Surrogate-model predictions

Task: estimate the estimated HSE result for the Be_Ga–N_i complex in β-gallium(III) oxide (remark: shallow levels aren't counted).
Answer: donor level (+1/0) above Ev 2.09 eV

Q: What does ML-predicted HSE give for the Au_C–Ti_Si complex in 3C-silicon carbide (space group #216) (remark: shallow levels aren't counted)?
A: The double acceptor level (-1/-2) above Ev is 2.04 eV.

Task: estimate the ML-predicted HSE result for Al on C's site next to I on C's site in C (space group Fd-3m) (remark: shallow levels aren't counted).
Answer: acceptor level (0/-1) above Ev 4.77 eV

Q: What does ML-HSE give for the Re_In–K_i complex in c-indium(III) oxide (remark: shallow levels aren't counted)?
A: The transition level (+5/+4) above Ev is 1.06 eV.

Q: What does ML-HSE give for the Mg_Al–Mn_Al complex in wurtzite aluminum nitride (space group #186) (remark: shallow levels aren't counted)?
A: The acceptor level (0/-1) above Ev is 1.84 eV.

Task: estimate the estimated HSE result for the Al_Mg–I_O complex in B1 magnesia (remark: shallow levels aren't counted).
Answer: transition level (+4/+2) above Ev 0.01 eV

Q: What does estimated HSE give for the Li_Hf–Mg_Hf complex in ferroelectric orthorhombic hafnia (remark: shallow levels aren't counted)?
A: The transition level (-3/-5) above Ev is 2.29 eV.

Task: estimate the surrogate HSE result for the Be_i–Cl_i complex in hexagonal gallium(III) nitride (remark: shallow levels aren't counted).
Answer: triple donor level (+3/+2) above Ev 1.32 eV

Q: What does ML-HSE give for Mo on B's site next to Si on B's site in BN (space group F-43m) (remark: shallow levels aren't counted)?
A: The double donor level (+2/+1) above Ev is 3 eV.

Q: What does ML-predicted HSE give for a Ge-on-Zr substitution neighboring a vanadium interstitial in baddeleyite (zirconium dioxide) (remark: shallow levels aren't counted)?
A: The double acceptor level (-1/-2) above Ev is 4.62 eV.

Task: estimate the ML-estimated HSE result for the Ga_Sn–Cr_i complex in tetragonal stannous oxide (remark: shallow levels aren't counted).
Answer: double donor level (+2/+1) above Ev 0.29 eV

Task: estimate the ML-predicted HSE result for the C_i–Mn_i complex in diamond cubic silicon (space group #227) (remark: shallow levels aren't counted).
Answer: donor level (+1/0) above Ev 0.84 eV